# Properties predicted by machine learning for known or invented materials

ML-HSE06 run on Th2NpAuAs2 [P-3m1] finished: predicted Eg = 0.00 eV
ML-HSEsol run on ZnVF6 [R-3] finished: predicted Eg = 3.41 eV
ML-HSEsol run on SrS3O9 [P2_1] finished: predicted Eg = 4.83 eV
ML-HSE06 run on LiV4O10 [P-1] finished: predicted Eg = 1.90 eV
ML-HSE06 run on CaBePCl [P4/nmm] finished: predicted Eg = 2.07 eV
ML-HSE06 run on UH2Br2 [R-3m] finished: predicted Eg = 2.27 eV
ML-HSE06 run on ScZr3C4 [I4mm] finished: predicted Eg = 0.00 eV
ML-HSE06 run on YAgSe2 [Amm2] finished: predicted Eg = 0.87 eV
ML-HSE06 run on Ra2MoRhO6 [C2/m] finished: predicted Eg = 1.53 eV
ML-HSE06 run on Cs7PdP7S15 [P1] finished: predicted Eg = 2.61 eV
ML-HSE06 run on AgCrP2S6 [C2] finished: predicted Eg = 2.20 eV
ML-HSE06 run on Sc8Ga2C4SeS [P-6m2] finished: predicted Eg = 0.00 eV